## β-AlGa0.5In0.5O3/β-Ga0.5Al1.5O3 interface on β-Al0.75In0.5Ga0.75O3(010)
an ML model of a dielectric-dependent hybrid + SOC results
remark: this method failed a lab check
hole barrier from the first layer into the second: 0.06 eV

## BaZrO3/LaSc0.25Al0.75O3 interface on SrTiO3(001)
an ML model of a dielectric-dependent hybrid + SOC results
remark: this method failed a lab check
hole barrier from the first layer into the second: -0.30 eV

## YSc0.75Ga0.25O3/Ag0.5K0.5TaO3 interface on KTaO3(001)
an ML model of a dielectric-dependent hybrid + SOC results
remark: this method failed a lab check
hole barrier from the first layer into the second: -0.28 eV

## β-Ga2O3/β-Ga1.5In0.5O3 interface on β-Al0.75In0.25GaO3(001)
an ML model of a dielectric-dependent hybrid + SOC results
remark: this method failed a lab check
hole barrier from the first layer into the second: -0.14 eV

## β-In0.5Al0.5GaO3/β-Ga1.75Al0.25O3 interface on β-Al0.75Ga1.25O3(−201)
an ML model of a dielectric-dependent hybrid + SOC results
remark: this method failed a lab check
hole barrier from the first layer into the second: 0.49 eV

## SrHfO3/BaSn0.5Hf0.5O3 interface on LSAT(001)
an ML model of a dielectric-dependent hybrid + SOC results
remark: this method failed a lab check
hole barrier from the first layer into the second: 0.17 eV

## β-Ga1.5In0.5O3/β-Ga1.75Al0.25O3 interface on β-Al0.5In0.5GaO3(010)
an ML model of a dielectric-dependent hybrid + SOC results
remark: this method failed a lab check
hole barrier from the first layer into the second: -0.05 eV

## La0.5Y0.5InO3/PbSnO3 on BiScO3(001)
an ML model of a dielectric-dependent hybrid + SOC results
remark: this method failed a lab check
hole barrier from the first layer into the second: -0.43 eV

## LaIn0.25Ga0.75O3/Na0.5K0.5NbO3 interface on Ba0.5Pb0.5TiO3(001)
an ML model of a dielectric-dependent hybrid + SOC results
remark: this method failed a lab check
hole barrier from the first layer into the second: -0.11 eV

## β-Al0.25In0.25Ga1.5O3/β-Al2O3 interface on β-Ga2O3(010)
an ML model of a dielectric-dependent hybrid + SOC results
remark: this method failed a lab check
hole barrier from the first layer into the second: 0.14 eV

## SrSnO3/Na0.5K0.5TaO3 interface on NaTaO3(001)
an ML model of a dielectric-dependent hybrid + SOC results
remark: this method failed a lab check
hole barrier from the first layer into the second: -0.36 eV

## β-Ga1.5Al0.5O3/β-Al1.25In0.5Ga0.25O3 interface on β-Al1.25Ga0.75O3(−201)
an ML model of a dielectric-dependent hybrid + SOC results
remark: this method failed a lab check
hole barrier from the first layer into the second: -0.23 eV

## BaSnO3/SrTiO3 interface on BaTiO3(001)
an ML model of a dielectric-dependent hybrid + SOC results
remark: this method failed a lab check
hole barrier from the first layer into the second: -0.90 eV

## La0.5Bi0.5Ga0.75In0.25O3/LaGaO3 interface on PbSn0.5Ti0.5O3(001)
an ML model of a dielectric-dependent hybrid + SOC results
remark: this method failed a lab check
hole barrier from the first layer into the second: 0.62 eV

## β-In0.25Al0.75GaO3/β-Ga1.5In0.5O3 interface on β-Al1.25In0.5Ga0.25O3(−201)
an ML model of a dielectric-dependent hybrid + SOC results
remark: this method failed a lab check
hole barrier from the first layer into the second: -0.27 eV

## Ba0.5Pb0.5Hf0.5Ti0.5O3/Ba0.5Sr0.5Zr0.75Sn0.25O3 on BaZr0.5Ti0.5O3(001)
an ML model of a dielectric-dependent hybrid + SOC results
remark: this method failed a lab check
hole barrier from the first layer into the second: 1.00 eV